monoclinic As2CaO8Ti (C2/m, no. 12), (31-1) facet | ML-DFT (r2SCAN) | E_surf 0.60 J m⁻²
monoclinic O6P2Zn (C2/c, no. 15), neutral P-site vacancy, P-rich conditions | ML-DFT (r2SCAN) | formation energy 11.24 eV